Learned estimates of DFT results for known or invented materials (not first-principles results).

ML-HSE06 run on LaScAg₂Te₄Au₂ [Cmme, No. 67] finished: estimated band gap = 0.9 eV
ML-HSE06 run on Zn₃HgCs₂Te₁₂ [C2/m, No. 12] finished: estimated band gap = 1.2 eV
ML-HSE06 run on HgCuGa₂F₁₂ [P-6, No. 174] finished: estimated band gap = 2.0 eV
ML-HSE06 run on ZnGaF6 [R-3] finished: estimated band gap = 0.0 eV
ML-HSE06 run on RbC2N7O6 [P-1] finished: estimated band gap = 3.8 eV
ML-HSE06 run on MgCa11Ti24O60 [Imm2] finished: estimated band gap = 4.6 eV
ML-G0W0 with spin-orbit coupling run on Ga₃Al₂Sb₅O₂₀ [P6₃cm, No. 185] finished: estimated band gap = 4.2 eV
ML-HSE06 run on Ge₃MoSe₆ [P2/c, No. 13] finished: estimated band gap = 0.1 eV
ML-HSE06 run on Ta₂Sn₂ZrAlLiO₁₃ [P2₁, No. 4] finished: estimated band gap = 5.0 eV
ML-HSE06 run on Mo₂H₇C₇O₆F₁₅ [R3m, No. 160] finished: estimated band gap = 3.1 eV
ML-HSE06 run on CoPtB₂O₆ [R-3, No. 148] finished: estimated band gap = 3.6 eV
ML-HSE06 run on Ta3AlBi5WSe6 [P63mc] finished: estimated band gap = 0.0 eV